## melt-quenched amorphous silicon tantalum oxynitride (Ta/(Si+Ta) = 0.5, N/(N+O) = 0.31)
ML-HSE06 results
remark: a learned potential made the glass
predicted band gap (tail states included): 3.3 eV

## WN on SiGe(001)
ML-r²SCAN with HSE06 band edges results
remark: this method failed a lab check
Schottky barrier Φ_n: 0.6 eV